# Predictions of a model fitted to DFT for possibly hypothetical materials

Crystal; Functional; Remark; Work per unit area to separate the interface into two free surfaces [J m⁻²]
tetragonal TiAl (110)/tetragonal CuInSe2 (101) stack; ML-r²SCAN+rVV10; this method failed a lab check; 1.8
PbFCl-type NdOCl (001)/cubic CoAl2O4 (100) stack; ML-r²SCAN+rVV10; this method failed a lab check; 1.7
I41md NbP(001) on P-421c Pd4S(110); ML-r²SCAN+rVV10; this method failed a lab check; 4.5
cubic MgAl2O4 (100)/tetragonal KN3 (001) stack; ML-r²SCAN+rVV10; this method failed a lab check; 1.4
Fd-3m LaMg2(100) on F-43m CdTe(100); ML-r²SCAN+rVV10; this method failed a lab check; 1.7
F-43m InAs(110) on P6/mmm YB2(10-11); ML-r²SCAN+rVV10; this method failed a lab check; 1.6
cubic LaSb (100)/cubic Cs2TeBr6 (100) stack; ML-r²SCAN+rVV10; this method failed a lab check; 0.2
orthorhombic Ba2PdF6 (100)/rhombohedral RbLuSe2 (10-14) stack; ML-r²SCAN+rVV10; this method failed a lab check; 0.9
tetragonal BaWO4 (001)/hexagonal SrCuAs (10-10) stack; ML-r²SCAN+rVV10; this method failed a lab check; 0.6
cubic VN (100)/SiO2 (100) (I-42d) stack, fit 2; ML-r²SCAN+rVV10; this method failed a lab check; 1.8
orthorhombic BiF3 (100)/trigonal CaMg2As2 (10-11) stack; ML-r²SCAN+rVV10; this method failed a lab check; 1.1
tetragonal MgF2 (100)/trigonal MgO2H2 (0001) stack; ML-r²SCAN+rVV10; this method failed a lab check; 0.2
orthorhombic Ta5B6 (010)/tetragonal SnO (001) stack; ML-r²SCAN+rVV10; this method failed a lab check; 1.5
cubic YP (100)/tetragonal PaAs2 (001) stack; ML-r²SCAN+rVV10; this method failed a lab check; 1.1
spinel ZnCr2O4 (111)/cubic BAs (111)A stack, fit 2; ML-r²SCAN+rVV10; this method failed a lab check; 2.3
hexagonal Sr (0001)/orthorhombic Cu2GeTe3 (101) stack; ML-r²SCAN+rVV10; this method failed a lab check; 1.9
bcc W (111)/hexagonal CdS (10-10) stack; ML-r²SCAN+rVV10; this method failed a lab check; 2.3
cubic NiAl (110)/cubic Sr3SnO (110) stack; ML-r²SCAN+rVV10; this method failed a lab check; 1.2
monoclinic NbAs2 (20-1)/chalcopyrite CuInTe2 (001) stack; ML-r²SCAN+rVV10; this method failed a lab check; 1.0
cubic Rb2SnCl6 (111)/tetragonal TaO2 (101) stack, fit 2; ML-r²SCAN+rVV10; this method failed a lab check; 1.2
Fm-3m Cu(111) on F-43m HfPdSn(110); ML-r²SCAN+rVV10; this method failed a lab check; 3.1
tetragonal ZrO2 (001)/olivine-type Ca2GeO4 (101) stack; ML-r²SCAN+rVV10; this method failed a lab check; 1.2
cubic SrMg (100)/rhombohedral LaCuO2 (01-12) stack, fit 2; ML-r²SCAN+rVV10; this method failed a lab check; 1.1
Imma SiB3(110) on C2/c ZrMo2O8(20-1); ML-r²SCAN+rVV10; this method failed a lab check; 2.1
cubic Fe (110)/chalcopyrite MgGeAs2 (110) stack; ML-r²SCAN+rVV10; this method failed a lab check; 2.5
orthorhombic AlGaN2 (100) [wurtzite (11-20)]/hexagonal MoSe2 (0001) stack; ML-r²SCAN+rVV10; this method failed a lab check; 0.4
cubic Sc4C3 (110)/cubic IrP3 (110) stack; ML-r²SCAN+rVV10; this method failed a lab check; 3.2
P63/mmc Cr2AlC(10-10) on I41/a BaMoO4(101); ML-r²SCAN+rVV10; this method failed a lab check; 0.5
orthorhombic CuTe (001)/orthorhombic GeSe (100) stack; ML-r²SCAN+rVV10; this method failed a lab check; 0.3
tetragonal TiGa3 (101)/rhombohedral Sb (0001) stack; ML-r²SCAN+rVV10; this method failed a lab check; 1.3
rhombohedral NaLuS2 (0001)/HfCeO4 (001) (P-1) [baddeleyite (001)] stack; ML-r²SCAN+rVV10; this method failed a lab check; 0.6
tetragonal PdHg (110)/orthorhombic Pd7Se4 (110) stack; ML-r²SCAN+rVV10; this method failed a lab check; 2.0